Estimates from a network trained on simulations for real and hypothetical materials (not calculations)

La2Ni4Ga5 (Immm) by ML-r2SCAN meta-GGA → visible light transmission (VLT) through a 10 nm film 27.3 %
Zr5Ga2Zn2 (Cmce) by ML-r2SCAN meta-GGA → visible light transmission (VLT) through a 10 nm film 30.2 %
Ba2Ni2Si2N (C2/m) by ML-r2SCAN meta-GGA → visible light transmission (VLT) through a 10 nm film 45.1 %
Ca8ZnCoRh3O2 (R3) by ML-r2SCAN meta-GGA → visible light transmission (VLT) through a 10 nm film 36.8 %
Mg3Pd4Au (Cmmm) by ML-r2SCAN meta-GGA → visible light transmission (VLT) through a 10 nm film 31.1 %
Sc2Ir3Pd2U4 (Fmmm) by ML-r2SCAN meta-GGA → visible light transmission (VLT) through a 10 nm film 22.5 %
La3In2Zn (Cmmm) by ML-r2SCAN meta-GGA → visible light transmission (VLT) through a 10 nm film 21.3 %
ordered Ca0.25Sr0.75Ir2 (R3m) by ML-r2SCAN meta-GGA → visible light transmission (VLT) through a 10 nm film 16.9 %